# ML estimates for real and hypothetical materials (not first-principles results)

We ran ML-r2SCAN+rVV10 on Pnma Cr3C2(100) on I41/a HfGeO4(001) (remark: this method failed a lab check) and found that its work of separation is 2.37 J/m². When a film of rhombohedral germanium telluride (11-20) on Ba2BiSbO6(01-12), lattice match 3 is calculated with ML-r2SCAN+rVV10 (remark: this method failed a lab check), the work of separation is 0.66 J/m². We ran ML-r2SCAN+rVV10 on a film of cobalt(II,III) oxide (110) on germanium(110), lattice match 2 (remark: this method failed a lab check) and found that its work of separation is 1.95 J/m². We ran ML-r2SCAN+rVV10 on a film of Bi2GeTe4(0001) on lanthanum fluoride (10-14) [R-3c] (remark: this method failed a lab check) and found that its work of separation is 0.23 J/m². When a film of ZrIr3(111) on SrPd5(0001), lattice match 3 is calculated with ML-r2SCAN+rVV10 (remark: this method failed a lab check), the work of separation is 4.42 J/m². When a film of zirconium nitride (100) on indium monoselenide (0001) [P-6m2], lattice match 2 is calculated with ML-r2SCAN+rVV10 (remark: this method failed a lab check), the work of separation is 0.93 J/m². When a film of bismuth metasilicate (100) on hexagonal niobium nitride (10-11) is calculated with ML-r2SCAN+rVV10 (remark: this method failed a lab check), the work of separation is 3.76 J/m². When a film of iridium(110) on barium zirconate (110) is calculated with ML-r2SCAN+rVV10 (remark: this method failed a lab check), the work of separation is 2.02 J/m². We ran ML-r2SCAN+rVV10 on a film of copper dialuminide (211) on zinc phosphide (001) (remark: this method failed a lab check) and found that its work of separation is 1.35 J/m². When a film of silver aluminum sulfide (103) on silver metasilicate (010) is calculated with ML-r2SCAN+rVV10 (remark: this method failed a lab check), the work of separation is 1.69 J/m². We ran ML-r2SCAN+rVV10 on a film of aluminum(111) on titanium carbide (100) (remark: this method failed a lab check) and found that its work of separation is 2.26 J/m². When a film of TiAlN2(001) [rock salt (100)] on orthorhombic strontium zirconate (010) is calculated with ML-r2SCAN+rVV10 (remark: this method failed a lab check), the work of separation is 2.90 J/m². We ran ML-r2SCAN+rVV10 on a film of CaZnF4(001) on hexagonal cadmium selenide (0001)B, lattice match 2 (remark: this method failed a lab check) and found that its work of separation is 0.59 J/m². When a film of rubidium chloride (100) on monoclinic zirconia(11-1) is calculated with ML-r2SCAN+rVV10 (remark: this method failed a lab check), the work of separation is 0.40 J/m². When a film of scandium monogermanide (010) on tin disulfide (0001) is calculated with ML-r2SCAN+rVV10 (remark: this method failed a lab check), the work of separation is 1.86 J/m². When a film of CuMnAs(001) on Ca2AsI(10-14) is calculated with ML-r2SCAN+rVV10 (remark: this method failed a lab check), the work of separation is 1.24 J/m².